ML estimates for real and hypothetical materials (not first-principles results):

ML-r²SCAN+rVV10 run on amorphous Ni51Al49 oxide (remark: a learned potential made the glass) finished: formation energy = -2.51 eV per atom
ML-r²SCAN+rVV10 run on amorphous In47Ga25Zn18Ag10 oxide (remark: a learned potential made the glass) finished: formation energy = -1.73 eV per atom
ML-r²SCAN+rVV10 run on a-Sb₇Te₃₀Se₆₃ (remark: a learned potential made the glass) finished: formation energy = 0.05 eV per atom
ML-r²SCAN+rVV10 run on a-Zn₅₇S₄₃ (remark: a learned potential made the glass) finished: formation energy = -0.75 eV per atom
ML-r²SCAN+rVV10 run on amorphous 69.7TeO₂-14.3Nb₂O₅-16HfO₂ (mol%) (remark: a learned potential made the glass) finished: formation energy = -1.94 eV per atom
ML-r2SCAN run on a-Fe₄₆P₂₄Si₃₀ (remark: a learned potential made the glass) finished: formation energy = -0.10 eV per atom
ML-r²SCAN+rVV10 run on a-Sc₇₅B₁₃H₅N₇ (2.111 g/cc) (remark: a learned potential made the glass) finished: formation energy = -0.30 eV per atom
ML-r²SCAN+rVV10 run on amorphous 80.2Al₂O₃-19.8SrO (mol%) (remark: a learned potential made the glass) finished: formation energy = -3.24 eV per atom
ML-r2SCAN run on a-N₂₃Mo₃₁W₂₉Cu₁₇ (remark: a learned potential made the glass) finished: formation energy = 0.11 eV per atom
ML-r2SCAN run on Fe₇₄Nb₁₆Al₇Hf₃ amorphous alloy (remark: a learned potential made the glass) finished: formation energy = 0.09 eV per atom
ML-r²SCAN+rVV10 run on amorphous 51.9ZnO-22.1SnO₂-10.5In₂O₃-15.5ZrO₂ (mol%) (remark: a learned potential made the glass) finished: formation energy = -2.00 eV per atom
ML-r²SCAN+rVV10 run on amorphous Ni72Ca20P8 oxide (remark: a learned potential made the glass) finished: formation energy = -1.99 eV per atom